Surrogate-model predictions

At the ML-HSE level, the N_{C}–S_{Si} complex in 4H-SiC shows a binding energy of the complex for (N_{C}-S_{Si}) (q = -1) from N_{C} (q = +1) + S_{Si} (q = 0) + 2 e⁻ (isolated defects minus complex) of 1.7 eV.

At the estimated HSE level, the Na_{Hf}–Sr_{Hf} complex in monoclinic HfO2 shows a binding energy of the complex for (Na_{Hf}-Sr_{Hf}) (q = -3) from Na_{Hf} (q = -1) + Sr_{Hf} (q = -2) (isolated defects minus complex) of 0.73 eV.